| Compound | Space group | Case | Method | Remark | Result |
|---|---|---|---|---|---|
| InGaP (In fraction 0.1875)/AlP on a (001) Al0.1875Ga0.8125P substrate | - | - | ML-HSE06 + spin-orbit coupling | this method failed a lab check | valence-band edge of In0.1875Ga0.8125P above that of AlP 0.69 eV |
| SrAl2S4 | I422 | - | ML-HSE06 | - | predicted bandgap energy 4.78 eV |
| single-layer phosphorene/Cu(111) | - | - | ML-r2SCAN+rVV10 with HSE06 band edges | this method failed a lab check | φBn 0.46 eV |
| Al0.125Ga0.875As0.5625Sb0.4375/In0.4375Al0.5625As0.75Sb0.25 on GaAs(001) | - | - | ML-HSE06 + spin-orbit coupling | this method failed a lab check | valence-band edge of Al0.125Ga0.875As0.5625Sb0.4375 above that of In0.4375Al0.5625As0.75Sb0.25 0.26 eV |
| La3YO6 | Ia-3, no. 206 | - | ML-HSE06 | - | static dielectric constant 16.2 |
| barylite-1O (BaBe2Si2O7) | - | zinc at the beryllium position | ML-r2SCAN with HSE06 band edges | further charges may be stable | transition level ε(1-/0) measured from the VBM 6.56 eV |
| monolayer WS2 on Ir(111) | - | - | ML-r2SCAN+rVV10 with HSE06 band edges | this method failed a lab check | φBn 0.86 eV |
| In0.25Al0.75As0.625P0.375/GaAs on a (001) InP substrate | - | - | ML-HSE06 + spin-orbit coupling | this method failed a lab check | valence-band edge of In0.25Al0.75As0.625P0.375 above that of GaAs -0.57 eV |